Machine-learned estimates follow: all values approximate what the named method would give, and none is a calculation or measurement. Some random noise has been added.

What does estimated hybrid DFT (HSE06) give for the trapping energy (energy released when the neutral cluster binds one more neutral interstitial) of the defect in silicon (Si) made by adding interstitial N to a vacant site bordered by three Se in substitutional positions? 1.5 eV.
The estimated hybrid DFT (HSE06) functional places the binding energy (positive if they attract) (between neutral defects) for a vanadium interstitial next to a Mo interstitial in germanium (Ge) at 1.70 eV.
According to estimated hybrid DFT (HSE06), the complex binding energy (positive if bound) for neutral defects for the Mn–Sc complex (Mn$_\text{Si}$–Sc$_\text{i}$) in zinc-blende Si$_{0.5}$Ge$_{0.5}$ (long-range-ordered alloy) equals about 2.2 eV.
This section concerns P substituting for Si neighboring Na substituting for Si in zinc-blende GeSi (F-43m, ordered alloy), whose pairing energy (neutral defects, positive = bound) in estimated hybrid DFT (HSE06) is 1.2 eV.
Going by estimated hybrid DFT (HSE06), the total binding energy (neutral cluster relative to all its separate neutral parts, positive if bound) for a monovacancy with two Mg and two S substituted in its first shell in Si should be 8.2 eV.
In the estimated hybrid DFT (HSE06) description of a vacancy whose nearest neighbours include one Sn in diamond cubic Si (Fd-3m) with a single Mn interstitial attached, the trapping energy (energy released when the neutral cluster binds one more neutral interstitial) is 2.5 eV.
According to estimated hybrid DFT (HSE06), the neutral-interstitial binding energy for an interstitial Co atom held at a dopant-vacancy complex of composition Ga4V in Si-I equals 1.7 eV.
For an extra H atom between lattice sites trapped by a monovacancy with one N substituted in its first shell in silicon (Si), we find the estimated hybrid DFT (HSE06) incremental binding energy (separate cluster and interstitial minus the combined complex, all neutral) to be 2.7 eV.
